amorphous SiO$_2$/HfO$_2$ with a mixed-oxide dipole layer (75% Sm, 25% Pa) by ML-DFT-r2SCAN (remark: a learned potential made the glass; this method failed a lab check; the HfO2 is largely crystalline) -> gate threshold voltage shift -0.34 V